Estimates, from a fitted model

If I recall correctly, Ni4KI3Br6 has an ML-estimated elastic constant C11 of 55 GPa.
If I recall correctly, Sc2Se2S has an ML-estimated elastic constant C11 of 86 GPa.